Surrogate-model predictions

Formula; Functional; Remark; Result
cubic YSe(100) on hexagonal MoS₂(0001); ML-predicted r2SCAN+rVV10; this method failed a lab check: work of separation; work of interfacial separation 0.9 J m⁻²
tetragonal BaNb₇O₉(001) on tetragonal Hf₅Te₄(110); ML-predicted r2SCAN+rVV10; -; work of interfacial separation 0.9 J m⁻²
tetragonal TiAl(110) on trigonal MgAl₂C₂(0001); ML-predicted r2SCAN+rVV10; this method failed a lab check: work of separation; work of interfacial separation 2 J m⁻²
cubic LaRh₂(111) on rhombohedral KPrTe₂(0001); ML-predicted r2SCAN+rVV10; this method failed a lab check: work of separation; work of interfacial separation 0.7 J m⁻²
cubic MgAu(111) on cubic SiGe(110); ML-predicted r2SCAN+rVV10; this method failed a lab check: work of separation; work of interfacial separation 1.9 J m⁻²
P63/mmc Co(0001) on Fm-3m ThSe(100); ML-predicted r2SCAN+rVV10; -; work of interfacial separation 2.7 J m⁻²
L12 ThRh₃(110) on monoclinic MgV₂O₆(001); ML-predicted r2SCAN+rVV10; this method failed a lab check: work of separation; work of interfacial separation 1.8 J m⁻²
I-4 Ni3P(110) on I-42d ZnGeP2(110); ML-predicted r2SCAN+rVV10; this method failed a lab check: work of separation; work of interfacial separation 1.8 J m⁻²
monoclinic Pd₅B₂(100) on tetragonal FePt(100); ML-predicted r2SCAN+rVV10; -; work of interfacial separation 3.7 J m⁻²
CuZn(110) on TiSi2(010) (C54 structure); ML-predicted r2SCAN+rVV10; this method has passed no lab check, and failed one on pairs that react; work of separation (WoS) 2.6 J m⁻²
cubic NaCl(100) on tetragonal Ba₂CaWO₆(110); ML-predicted r2SCAN+rVV10; -; work of interfacial separation 0.5 J m⁻²
Cu(111) in contact with BeO(112̄0) (wurtzite structure); ML-predicted r2SCAN+rVV10; this method failed a lab check: a work of adhesion's change between two substrates; work of separation (WoS) 0.7 J m⁻²